Neural-network predictions for real and hypothetical materials.

Calculations on the (101) facet of Ta3Ge (P42/n, No. 86) with ML-RPBE yield a DFT-RPBE CO adsorption energy of -2.28 eV. Calculations on a neutral chlorine vacancy (V(Cl)) in Ni3Sb4O6Cl6 (I-43m, No. 217) (Cl-rich limit) with ML-r2SCAN+U yield a formation energy E_f of 3.28 eV. With ML-r2SCAN+rVV10, we obtain for rhombohedral BaGeF6(01-12) with a cubic Pt(111) overlayer (remark: this method failed a lab check) a work of separation (WoS) of 0.41 J m-2. Calculations on Rb3Ce2SnS6 (C2/m, No. 12) with ML-HSE06 yield a predicted VBM–CBM gap of 0.08 eV. With ML-r²SCAN, we obtain for a BaNi electrode on a-HfO2 (remark: a learned potential made the glass; this method failed a lab check) an effective work function of 3.30 eV. Calculations on the orthorhombic MgGeN2(010)/cubic InP(100) interface, coincidence cell 2 with ML-r2SCAN+rVV10 with HSE06 band edges yield a valence band offset of the film with respect to the substrate of -1.36 eV. Calculations on the InGaP (6.25% In)/GaAs heterojunction grown on Al0.5Ga0.5P(001) with ML-HSE06 + spin-orbit coupling (remark: this method failed a lab check) yield a valence band offset of the first layer with respect to the second layer of -0.69 eV. With ML-r²SCAN, we obtain for YBi3V4O16 (C222) a B0 of 118 GPa. With ML-r²SCAN, we obtain for a ScIr2/AlP(001) Schottky junction an interfacial energy σ of 0.42 J m-2. Calculations on Ti4O (Cmce, No. 64) with ML-r²SCAN yield an E_f of -1.21 eV/atom. With ML-r²SCAN, we obtain for V3Cr3MoW12 (P4/mmm, No. 123) a predicted VBM–CBM gap of 0.00 eV. Calculations on trigonal CaMg2N2(10-11) with an orthorhombic Ca2Ge(001) overlayer, coincidence cell 3 with ML-r2SCAN+rVV10 (remark: this method failed a lab check) yield a work of separation (WoS) of 0.92 J m-2. Calculations on Ce3Pd2O8 (I4/mmm, No. 139) with ML-r²SCAN yield an effective mass of a hole (m*h) of 2.37 m_0. Calculations on Ba2Y2O5 (P4/mmm, No. 123) with ML-r²SCAN yield an average linear thermal expansivity at T = 300 K of 11.4 ×10⁻⁶ K⁻¹. Calculations on a single Ga ↔ Zr site swap in Zr3GaN (Cmcm, No. 63) (charge: 0) with ML-r²SCAN yield a close anti-site pair energy of 4.29 eV. Calculations on the (10-11) surface of W6C5 (R-3) with ML-r²SCAN yield an electron work function of 4.63 eV. Calculations on Ba4Ti3ZrO12 (R-3m, No. 166) (absolute temperature 300 K) with ML-r2SCAN+U yield a lattice contribution to thermal conductivity in the isotopically pure limit of 3.5 W/mK. Calculations on La2Mg3BPd6 (P2, No. 3) with ML-r²SCAN yield an E_f of -0.67 eV/atom. With ML-r²SCAN, we obtain for YRu2AlC (Pm-3m, No. 221) a predicted VBM–CBM gap of 0.00 eV. Calculations on a Ru(10-10) contact to 1L-GaSe with ML-r2SCAN+rVV10 with HSE06 band edges (remark: this method failed a lab check) yield an electron injection barrier of 0.97 eV. With ML-r2SCAN+rVV10, we obtain for Ta7BiP (P4/nmm, No. 129) an E_f of -0.19 eV/atom. With ML-r²SCAN, we obtain for MgRhCuAu (F-43m, No. 216) a ρ(300 K) of 5.3 μΩ-cm. With ML-r²SCAN, we obtain for a neutral selenium vacancy (V(Se)) in CuGa2SnSe2 (I-4m2, No. 119) (Se-rich limit) a formation energy E_f of 2.74 eV. Calculations on Mg5In6 (R3m) with ML-r²SCAN yield a B0 of 44.4 GPa. With ML-r²SCAN, we obtain for a single Si ↔ Sn site swap in CoSnSi2 (P21/c, No. 14) (charge: 0) a close anti-site pair energy of 0.62 eV. Calculations on Cu on In's site in CuInZrSe3 (Cmcm) (in the growth that favours it most) with ML-r2SCAN with HSE06 band edges (remark: further charges may be stable) yield a formation energy with the Fermi level at midgap of 0.43 eV. With ML-r2SCAN with hybrid band edges, we obtain for a GaN channel with an a-Ge0.6Pr0.4O1.8 dielectric (remark: a learned potential made the glass; this method failed a lab check; 4f levels left out) a conduction-band offset ΔEc (barrier for electrons) of 1.38 eV. Calculations on Os(0001) on Mg-terminated MgB2(0001) (aluminium diboride type) with ML-r2SCAN+rVV10 (remark: this method failed a lab check) yield an interfacial cleavage energy of 3.80 J m-2. Calculations on the GaAs/InAlP (75% In) heterojunction grown on GaAs(110) with ML-HSE06 + spin-orbit coupling (remark: this method failed a lab check) yield a valence band offset of the first layer with respect to the second layer of 0.45 eV. With ML-r²SCAN, we obtain for the (11-20) facet of Pr24Y4Ga3Pt (R-3m, No. 166) an electron work function of 2.87 eV. Calculations on a neutral phosphorus vacancy (V(P)) in DyPrP2 (R-3m, No. 166) (P-rich limit) with ML-r²SCAN yield a formation energy E_f of 3.02 eV. Calculations on the cubic KBr(100)/cubic Si(100) interface, coincidence cell 3 with ML-r2SCAN+rVV10 with HSE06 band edges yield a valence band offset of the film with respect to the substrate of -3.09 eV.